Predictions of a model fitted to DFT for real and hypothetical materials (not calculations)

At the ML-r²SCAN+rVV10 level, CoCl2·6H2O (space group C2/m, #12) shows a m_h of 13 m0.
At the ML-r2SCAN level, Cs2CO3 (space group Pnma, #62) shows a m_h of 12 m0.